Rough figures, taken from calculations and perturbed at random.

The approximate r2SCAN+rVV10 number for the unrelaxed work of adhesion of WSi2N4 monolayer/Fe(100) is about 0.44 J/m2.
The approximate r2SCAN functional places the energy barrier for three-dimensional migration for diffusion of interstitial antimony in diamond-cubic Si (singly positive) (remark: In r2SCAN a form with the displaced host atom further from the guest, or the host further rearranged, lies up to 0.3 eV below the lowest compact form) at about 0.9 eV.
The entry for a W0.5Mo0.5Te2/WSTe heterobilayer (remark: this method failed a lab check: barrier for holes) records the approximate r2SCAN+rVV10 with HSE06 band edges valence-band offset (WSTe minus Mo0.5W0.5Te2) as 0.35 eV.
If approximate r2SCAN is used for substitutional Se on Ge or Si sites at the Si/Si0.75Ge0.25(001) heterointerface (areal density 0.83 × 10¹⁴ cm⁻²) (remark: the alloy is an ordered stand-in), the resulting ΔE_seg (Si0.75Ge0.25 bulk → interface) is about -0.03 eV.
